ML-r2SCAN+U gives Ba4MoNb3O12 [Im-3m] a magnetisation of 0.07 T.

ML-r2SCAN+U and HSE06 predicts that Ca4NiO5 [C2/m] has a highest polar longitudinal frequency of 599 cm-1.